Task: estimate the ML-r2SCAN and r2SCAN+rVV10 result for Ga5As3S3 [Pmm2].
Answer: high-frequency relative permittivity 7.85

Task: estimate the ML-r2SCAN result for a dilute Ag solute in bcc chromium.
Answer: ΔH_sol (elemental solute reference) 1.91 eV

Q: What does ML-HSE06 + spin-orbit coupling give for the junction between In0.1875Ga0.8125As0.8125P0.1875 and cadmium sulfide grown on GaAs(001) (remark: this method failed a lab check)?
A: The valence band offset (first layer relative to the second layer) is 1.30 eV.

Q: What does ML-r2SCAN with HSE06 band edges give for the Ti3Ga–gallium nitride (0001) interface (remark: this method failed a lab check)?
A: The n-type SBH is 0.78 eV.

Q: What does ML-r2SCAN+rVV10 give for a neutral S vacancy in Ge4Pt4Se9S3 [P2] (S-rich)?
A: The formation enthalpy is 2.26 eV.

Task: estimate the ML-r2SCAN result for the a-SiO2/a-HfO2 interface with V–Th oxide interlayer (cation ratio 50:50) (remark: a learned potential made the glass; this method failed a lab check; the HfO2 is largely crystalline).
Answer: Vth shift -0.268 V

Task: estimate the ML-r2SCAN result for Ga2TaTl [I422].
Answer: G-modulus 52 GPa

Task: estimate the ML-r2SCAN result for Cs2K2PdPtC4 [P4_12_12] (remark: without LO-TO splitting).
Answer: ω_max(Γ) 1791 cm⁻¹

Task: estimate the ML-r2SCAN+rVV10 result for the TiNbSe4 bilayer (remark: this method failed a lab check).
Answer: reversible work of separation per unit interface area 0.356 J/m2

Task: estimate the ML-HSE06 result for melt-quenched amorphous SiYSrOxNy (Si:Y:Sr = 45:29:26, O:N = 68:32) (remark: a learned potential made the glass).
Answer: estimated electronic gap counting tail states 3.97 eV

Q: What does ML-r2SCAN+rVV10 give for a (120) slab of Na2HgGeTe4 [I-4]?
A: The surface energy γ is 0.30 J/m2.

Q: What does ML-r2SCAN give for a (010) slab of Mg5CdS6 [Cm]?
A: The E_vac − E_VBM is 6.57 eV.

Task: estimate the ML-r2SCAN result for Mo3Ru [P-6m2].
Answer: average linear thermal expansion coefficient at room temperature 6.6 ×10⁻⁶ K⁻¹

Q: What does ML-r2SCAN give for strontium peroxide [I4/m] (remark: without LO-TO splitting)?
A: The ω_max(Γ) is 902 cm⁻¹.

Task: estimate the ML-r2SCAN+rVV10 result for the (11-20) surface of SrCaPdZn [R3m].
Answer: E_vac − EF 2.97 eV

Q: What does ML-r2SCAN give for YHf2B6 [R-3m]?
A: The bulk modulus B is 222 GPa.

Task: estimate the ML-r2SCAN+rVV10 result for GeIr2O7 [P-42_1m].
Answer: G-modulus 115 GPa

Task: estimate the ML-r2SCANh result for Cu2MgSiSe3S [Cm].
Answer: static relative permittivity 8.4

Q: What does ML-r2SCAN with HSE06's shift give for amorphous Si62Ti27La11 oxide (remark: a learned potential made the glass; this method failed a lab check)?
A: The estimated Tauc gap is 4.66 eV.

Task: estimate the ML-r2SCAN+U result for Ba2TaMoO6 [P-1].
Answer: electron band mass 0.67 m_0

Q: What does ML-r2SCAN give for a dilute Te solute in face-centered cubic silver?
A: The ΔH_sol (elemental solute reference) is 0.27 eV.

Q: What does ML-r2SCAN+rVV10 give for Si2Hg2Ge3As4P3 [C2/c] (temperature: 300 K)?
A: The lattice thermal conductivity κ_pure of isotopically pure material is 1.86 W/mK.

Q: What does ML-r2SCAN give for Ca5AlZn3CuSn2 [Fm-3m]?
A: The bulk modulus B is 45.1 GPa.

Q: What does ML-HSE06 with spin-orbit coupling where it matters, averaged at 300 K, over all directions give for LiCrNpS4 [Imma]?
A: The ⟨mh*⟩ (HSE06) is 3.9 m_0.

Task: estimate the ML-r2SCAN+rVV10 with HSE06 band edges result for a native O interstitial in Pd(O2)Cl2 [P-1] (at the defect's most favorable μ limit) (remark: further charges may be stable).
Answer: defect formation energy E^f for a mid-gap Fermi level 1.39 eV

Q: What does ML-r2SCAN give for La8RhPd2 [P4/mmm]?
A: The estimated bandgap energy is 0.00 eV.

Task: estimate the ML-HSE06 result for CsRb2PdF5 [P4/mbm].
Answer: high-frequency relative permittivity 2.27

Q: What does ML-r2SCAN+rVV10 give for the (11-20) surface of Ca2Zn17 [R-3m]?
A: The surface energy γ is 1.25 J/m2.

Q: What does ML-r2SCAN give for Ba4Bi3 [I-43d]?
A: The electron-phonon resistivity at 300 K is 205 μΩ·cm.

Task: estimate the ML-r2SCAN with HSE06 band edges result for interstitial H in Sr3AlN3 [P63/m] (remark: further charges may be stable).
Answer: (+1/0) thermodynamic transition level above the valence band edge 1.53 eV

Task: estimate the ML-r2SCAN+rVV10 result for ZnBeSe2 [Pmn21].
Answer: electron band mass 0.33 m_0

Q: What does an ML model of a dielectric-dependent hybrid + spin-orbit coupling give for the junction between LaAlxSc1−xO3 (x = 0.75) and LaAlxGa1−xO3 (x = 0.25) grown on SrTiO3(001) (remark: this method failed a lab check)?
A: The conduction band offset (second layer relative to the first layer) is -0.29 eV.